Estimates for ideal, clean interfaces

{"formula": "Pm-3m TbZn(110) on Pm-3m TlBr(110)", "xc": "ML-r2SCAN+rVV10", "remark": "this method failed a lab check: work of separation", "work of separation [J m⁻²]": 1.24}
{"formula": "YVO4(100) (zircon type) with a Sn(100) overlayer", "xc": "ML-r2SCAN+rVV10", "remark": "this method failed a lab check: a work of adhesion's change between two substrates", "work of separation [J m⁻²]": 0.43}